# A fitted model's guesses for materials that may not exist (not first-principles results)

At the ML-r2SCAN meta-GGA level, Zn3Pt4Ag2 in C2/m, no. 12 shows a width of hyperbolic range of 0.00 eV.
At the ML-r2SCAN meta-GGA level, Zn2Al3Ba3 in P-62m, no. 189 shows a width of hyperbolic range of 0.00 eV.
According to ML-r2SCAN meta-GGA, Al2IrMg3La3 in P-62m, no. 189 has a width of hyperbolic range of 0.00 eV.
At the ML-r2SCAN meta-GGA level, Pt5HfSc4 in P4/mmm, no. 123 shows a width of hyperbolic range of 0.00 eV.
At the ML-r2SCAN meta-GGA level, Sn4Rh3MnLa2 in P-4m2, no. 115 shows a width of hyperbolic range of 0.00 eV.
At the ML-r2SCAN meta-GGA level, Zr5NiAl2 in Pbam shows a width of hyperbolic range of 0.00 eV.
At the ML-r²SCAN+rVV10 level, PtAg3Cl8 in C222, no. 21 shows a width of hyperbolic range of 0.26 eV.
According to ML-r2SCAN meta-GGA, Nd3ThN4 in Cmmm has a width of hyperbolic range of 0.00 eV.
According to ML-r2SCAN meta-GGA, Ir4InAlNb4 in P63mc, no. 186 has a width of hyperbolic range of 0.00 eV.
At the ML-r2SCAN meta-GGA level, PdNiIn8La2 in Cmmm, no. 65 shows a width of hyperbolic range of 0.00 eV.
At the ML-r2SCAN meta-GGA level, GaInRu2Fe2Ti2 in P-4m2, no. 115 shows a width of hyperbolic range of 0.00 eV.
At the ML-r2SCAN meta-GGA level, ScZn2Ru4Ag in R-3m, no. 166 shows a width of hyperbolic range of 0.00 eV.
According to ML-r2SCAN meta-GGA, ZnSnY2 in P4/mmm has a width of hyperbolic range of 0.00 eV.
According to ML-r2SCAN meta-GGA, Sn2Pt3P in Cmc21, no. 36 has a width of hyperbolic range of 0.00 eV.
According to ML-r2SCAN meta-GGA, PdMg8 in Pmm2, no. 25 has a width of hyperbolic range of 0.00 eV.
At the ML-r2SCAN meta-GGA level, In2PdPtSr in P4/nmm, no. 129 shows a width of hyperbolic range of 0.00 eV.
According to ML-r2SCAN meta-GGA, Zn2Pd3Zr in P4/mmm, no. 123 has a width of hyperbolic range of 0.00 eV.
At the ML-r2SCAN meta-GGA level, IrCo2Nb in P4/mmm, no. 123 shows a width of hyperbolic range of 0.00 eV.
At the ML-r2SCAN meta-GGA level, Ag21Tl8Na3O24 in C2221, no. 20 shows a width of hyperbolic range of 0.00 eV.
At the ML-r2SCAN meta-GGA level, ScTi8P2 in C2/m shows a width of hyperbolic range of 0.00 eV.
According to ML-r2SCAN meta-GGA, Ga2Rh2MgLa in P-3m1, no. 164 has a width of hyperbolic range of 0.00 eV.
According to ML-r2SCAN meta-GGA, RhBa2P3 in Fmmm, no. 69 has a width of hyperbolic range of 0.01 eV.
At the ML-r2SCAN meta-GGA level, AuPt5Ba12 in C2/m, no. 12 shows a width of hyperbolic range of 0.00 eV.
At the ML-r²SCAN+rVV10 level, Ni7MnS16 in R-3 shows a width of hyperbolic range of 0.00 eV.